amorphous Si51Ca49 oxynitride with 73% N by ML-r2SCAN with HSE06's shift (remark: a learned potential made the glass; this method failed a lab check) → estimated Tauc band gap 4.15 eV
La$_{12}$MnAl$_5$Ga$_3$Sn$_{15}$ (P4/mmm, tetragonal) by ML-r2SCAN → compression modulus 60 GPa